Output of a DFT surrogate for materials that may not exist.

We ran ML-r2SCAN+rVV10 on Co(0001)/Al2SiO5(001) (andalusite structure) (remark: this method failed a lab check) and found that its contact angle (CA) is 127 °.
When a FeB4 contact on 3C-SiC(110) is calculated with ML-r2SCAN with HSE06 band edges (remark: this method failed a lab check), the Schottky barrier height for holes is 1.73 eV.
We ran ML-r2SCAN on hexagonal BaTiHf3O9 (#188) and found that its net magnetization is 0.000 μ_B/atom.
We ran ML-r2SCAN on tetragonal La3Ni2Mo2C3 (#139) and found that its maximum ρλ over the transport axes is 59 ×10⁻¹⁶ Ω m².
When trigonal Zr3Sb2Pd3S14 (#156) is calculated with ML-r2SCAN and r2SCAN+rVV10, the reflectance R (hν < E_g) is 0.272.
When orthorhombic TiPdIr (#44) is calculated with ML-r2SCAN, the C66 is 130.5 GPa.
When orthorhombic RbNiPaTe3 (#25) is calculated with ML-r2SCAN shifted to the HSE06 gap, the Δn(λ → ∞) is 0.83.
We ran ML-r2SCAN on Cs2PbF6 (P-3m1) and found that its electron DOS mass m_de is 1.03 mₑ.
We ran ML-rev-vdW-DF2 on monoclinic Sr3Ta2Pb2O13 (#5) and found that its estimated minimum direct band gap is 1.23 eV.
We ran ML-r2SCAN with HSE06 band edges on ScH2 on GaN(0001) (remark: this method failed a lab check) and found that its Schottky barrier height for holes is 2.60 eV.
We ran ML-r2SCAN+rVV10 on tetragonal Zr2Sn2BiTe (#119) and found that its V/N is 24.5 Å^3/atom.
We ran ML-r2SCAN on Sr11Lu12Zn4O33 (P21/m) and found that its highest polar LO phonon frequency is 682 cm⁻¹.